# Properties predicted by machine learning for possibly hypothetical materials (not simulated directly)

With ML-DFT (r2SCAN), we obtain for hexagonal ScFe<sub>6</sub>Ge<sub>6</sub> (scandium iron germanide) [P6/mmm] an unscreened free-electron (Drude) plasma energy of 2.0 eV. Calculations on tetragonal Mn<sub>10</sub>SiN<sub>3</sub> [P4/mmm] with ML-DFT (r2SCAN) yield an unscreened free-electron (Drude) plasma energy of 2.6 eV. With ML-DFT (r2SCAN), we obtain for monoclinic Sr-In-Ti compound Sr<sub>2</sub>InTi<sub>3</sub> [Cm] an unscreened free-electron (Drude) plasma energy of 1.8 eV. With ML-DFT (r2SCAN), we obtain for monoclinic Sr-Ca-Au compound Sr<sub>3</sub>CaAu [Cm] an unscreened free-electron (Drude) plasma energy of 2.0 eV.